ML-r2SCAN+rVV10 with HSE06 band edges predicts that the NiSi$_{2}$(111)/single-layer BiOI junction (remark: this method failed a lab check) has a Schottky barrier height for electrons of -0.25 eV. ML-r2SCAN+rVV10 with HSE06 band edges gives the Co(10$\bar{1}$0)/single-layer GeS junction (remark: this method failed a lab check) a Schottky barrier height for electrons of 0.84 eV. ML-r2SCAN+rVV10 with HSE06 band edges gives the Nb$_{2}$CS$_{2}$/single-layer MoSSe (Se side down) junction (remark: this method failed a lab check) a Schottky barrier height for electrons of 1.73 eV. ML-r2SCAN+rVV10 with HSE06 band edges gives the Ta(111)/single-layer SnS$_{2}$ junction (remark: this method failed a lab check) a Schottky barrier height for electrons of 0.77 eV. ML-r2SCAN+rVV10 with HSE06 band edges predicts that the Td-WTe$_{2}$/single-layer BiOI junction (remark: this method failed a lab check) has a Schottky barrier height for electrons of -0.10 eV. ML-r2SCAN+rVV10 with HSE06 band edges predicts that the Sn(100)/single-layer α-In$_{2}$Se$_{3}$ (octahedral In down) junction (remark: this method failed a lab check) has a Schottky barrier height for electrons of -0.46 eV. ML-r2SCAN+rVV10 with HSE06 band edges predicts that the Mg(0001)/single-layer GaS junction (remark: this method failed a lab check) has a Schottky barrier height for electrons of 0.44 eV. ML-r2SCAN+rVV10 with HSE06 band edges gives the TiS$_{2}$/single-layer BiOBr junction (remark: this method failed a lab check) a Schottky barrier height for electrons of 1.07 eV. ML-r2SCAN+rVV10 with HSE06 band edges predicts that monolayer WSi2N4 on Cu(110) (remark: this method failed a lab check) has a Schottky barrier height for electrons of 0.46 eV. ML-r2SCAN+rVV10 with HSE06 band edges gives the Ag(111)/single-layer HfS$_{2}$ junction (remark: this method failed a lab check) a Schottky barrier height for electrons of 0.24 eV. ML-r2SCAN+rVV10 with HSE06 band edges predicts that monolayer SnS on 1T-TaS2 (remark: this method failed a lab check) has a Schottky barrier height for electrons of 1.80 eV. ML-r2SCAN+rVV10 with HSE06 band edges gives monolayer BiOBr on PtTe (remark: this method failed a lab check) a Schottky barrier height for electrons of -0.04 eV. ML-r2SCAN+rVV10 with HSE06 band edges gives the W(100)/single-layer MoSe$_{2}$ junction (remark: this method failed a lab check) a Schottky barrier height for electrons of 0.77 eV. ML-r2SCAN+rVV10 with HSE06 band edges gives monolayer InSe on HfTe2 (remark: this method failed a lab check) a Schottky barrier height for electrons of 0.81 eV. ML-r2SCAN+rVV10 with HSE06 band edges predicts that the Td-MoTe$_{2}$/single-layer BiOBr junction (remark: this method failed a lab check) has a Schottky barrier height for electrons of -0.11 eV. ML-r2SCAN+rVV10 with HSE06 band edges predicts that the In(001)/single-layer MoSSe (S side down) junction (remark: this method failed a lab check) has a Schottky barrier height for electrons of 0.26 eV. ML-r2SCAN+rVV10 with HSE06 band edges gives the Ta(110)/single-layer GeS junction (remark: this method failed a lab check) a Schottky barrier height for electrons of 1.22 eV. ML-r2SCAN+rVV10 with HSE06 band edges gives the ZrSiSe/single-layer MoS$_{2}$ junction (remark: this method failed a lab check) a Schottky barrier height for electrons of 0.81 eV. ML-r2SCAN+rVV10 with HSE06 band edges predicts that monolayer WSe2 on Ni(111) (remark: this method failed a lab check) has a Schottky barrier height for electrons of 0.83 eV. ML-r2SCAN+rVV10 with HSE06 band edges gives the Ti$_{3}$C$_{2}$Cl$_{2}$/single-layer WSe$_{2}$ junction (remark: this method failed a lab check) a Schottky barrier height for electrons of 1.14 eV. ML-r2SCAN+rVV10 with HSE06 band edges gives the Y(0001)/single-layer WSSe (S side down) junction (remark: this method failed a lab check) a Schottky barrier height for electrons of 0.61 eV. ML-r2SCAN+rVV10 with HSE06 band edges gives the Cu(111)/single-layer GeSe junction (remark: this method failed a lab check) a Schottky barrier height for electrons of 0.93 eV. ML-r2SCAN+rVV10 with HSE06 band edges predicts that monolayer phosphorene on Co(10-10) (remark: this method failed a lab check) has a Schottky barrier height for electrons of 0.61 eV. ML-r2SCAN+rVV10 with HSE06 band edges predicts that the NbSe$_{2}$/single-layer SnSe$_{2}$ junction (remark: this method failed a lab check) has a Schottky barrier height for electrons of 0.61 eV. ML-r2SCAN+rVV10 with HSE06 band edges predicts that the Ir(110)/single-layer TiS$_{3}$ junction (remark: this method failed a lab check) has a Schottky barrier height for electrons of 0.19 eV. ML-r2SCAN+rVV10 with HSE06 band edges predicts that monolayer phosphorene on TaN(100) (remark: this method failed a lab check) has a Schottky barrier height for electrons of 0.36 eV. ML-r2SCAN+rVV10 with HSE06 band edges gives the V(110)/single-layer MoSe$_{2}$ junction (remark: this method failed a lab check) a Schottky barrier height for electrons of 0.84 eV. ML-r2SCAN+rVV10 with HSE06 band edges gives monolayer h-BN on NiAl(110) (remark: this method failed a lab check) a Schottky barrier height for electrons of 3.43 eV. ML-r2SCAN+rVV10 with HSE06 band edges predicts that the Fe(110)/single-layer BiOCl junction (remark: this method failed a lab check) has a Schottky barrier height for electrons of -0.40 eV. ML-r2SCAN+rVV10 with HSE06 band edges gives the CoSi$_{2}$(111)/single-layer WSSe (Se side down) junction (remark: this method failed a lab check) a Schottky barrier height for electrons of 1.68 eV. ML-r2SCAN+rVV10 with HSE06 band edges gives the Fe(110)/single-layer InSe junction (remark: this method failed a lab check) a Schottky barrier height for electrons of 0.65 eV. ML-r2SCAN+rVV10 with HSE06 band edges predicts that monolayer GeS on Y(10-10) (remark: this method failed a lab check) has a Schottky barrier height for electrons of 1.13 eV.